* Ca3B2N4 (space group Pnnm), C on N's site: ML-hybrid DFT (HSE06) (remark: further charges may be stable) transition level above valence band (+1/0) 0.5 eV
* largely disordered Re3In in contact with a-ZrO2, with 4.5 O/nm² at the interface: ML-DFT (r2SCAN) (remark: a learned potential made the glass; this method failed a lab check) effective work function 4.6 eV
* Pt (001)/BaO-terminated BaTiO3 (001) stack: ML-r2SCAN+rVV10 with HSE06 band edges electron barrier 1.9 eV
* amorphous Si51Al38Ca11 oxynitride with 44% N: ML-r2SCAN+rVV10 (remark: a learned potential made the glass) density 2.9 g/cm³
* Os(0001) on Pd2Si(0001) (Fe2P structure): ML-r2SCAN+rVV10 (remark: this method failed a lab check) work of separation 3.7 J/m²
* ScAlN2 (100) [wurtzite (11-20)]/SrTa2O6 (101): ML-r2SCAN+rVV10 (remark: this method failed a lab check) work of separation 1.6 J/m²
* Ba (110)/NiGe (011) stack: ML-r2SCAN+rVV10 (remark: this method failed a lab check) work of separation 2.0 J/m²
* LaTiAsO (space group P4/nmm): ML-DFT (PBEsol) phonon-limited resistivity at 300 K 63 μΩ cm
* Ho6Pt23 (space group Fm-3m): ML-DFT (r2SCAN) formation energy -0.9 eV per atom
* Na2NiRh2Se6 (space group C2/m), (001) facet: ML-DFT (r2SCAN) ionization energy 2.9 eV
* bcc W (111)/BaZnO2 (10-10): ML-r2SCAN+rVV10 (remark: this method failed a lab check) work of separation 2.9 J/m²
* amorphous Si50Al43La7 oxynitride with 12% N: ML-DFT (r2SCAN) (remark: a learned potential made the glass) predicted gap with tail states 3.6 eV
* Ni27Os2O30 (space group P-1): ML-r2SCAN+U (remark: without LO-TO splitting) highest zone-center phonon 607 cm⁻¹
* V2CoCuGe2 (space group P3m1): ML-DFT (r2SCAN) bulk modulus 151 GPa
* SrSnIrO6 (space group P-31c): ML-hybrid DFT (HSE06) electronic permittivity 4.9
* TiAl (001)/Sr2In2O5 (100) contact: ML-r2SCAN+rVV10 with HSE06 band edges (remark: this method failed a lab check) electron barrier -0.1 eV
* YCoN2 (space group Amm2), (100) surface: ML-DFT (r2SCAN) work function 2.7 eV
* CrSi on a Si (110) substrate, with interfacial In: ML-r2SCAN with HSE06 band edges (remark: this method failed a lab check) electron barrier 0.5 eV
* Ti4ThN4 (space group I4/m), (120) facet: ML-DFT (r2SCAN) work function 2.6 eV
* MnZnSb2 (space group P4/nmm): ML-DFT (r2SCAN) phonon-limited resistivity at 300 K 37 μΩ cm
* BiTaO4 (space group Pnna), interstitial Ag: an ML model of the study of a defect (r2SCAN, against HSE06's band edges) (remark: further charges may be stable) defect's formation energy in mid-gap, under the growth that favours it 2.6 eV
* AlCrF6 (space group P4_332): ML-r2SCAN+U bulk modulus 58 GPa
* CdSTe (43.75% Te)/Al0.5Ga0.5As0.5625Sb0.4375 heterostructure on a (001) Zn0.625Cd0.375Se substrate: ML-HSE06 with spin–orbit coupling (remark: this method failed a lab check) electron barrier from the first layer into the second 0.9 eV
* P-3m1 Sb2Te(0001) on P-4m2 AlInP2(100) [zincblende (110)]: ML-r2SCAN+rVV10 with HSE06 band edges (remark: this method failed a lab check) electron barrier 1.2 eV